Surrogate-model predictions

1. AlAs in F-43m, no. 216, diffusion of interstitial nitrogen, zinc-blende, charge state -2: ML-estimated r2SCAN meta-GGA migration barrier 1.56 eV
2. InP in F-43m, no. 216, diffusion of interstitial nitrogen, zinc-blende, charge state -1: ML-estimated r2SCAN meta-GGA migration barrier 1.6 eV
3. HfO2 in Pca21, Se on O's site next to Zr on Hf's site: ML-HSE06 hybrid DFT (remark: shallow levels aren't counted) transition level below conduction band (+4/+2) 5.02 eV
4. Al2O3 in C2/m, Mn migration by the interstitial mechanism, θ-phase, charge +3: ML-r2SCAN meta-GGA migration barrier 1 eV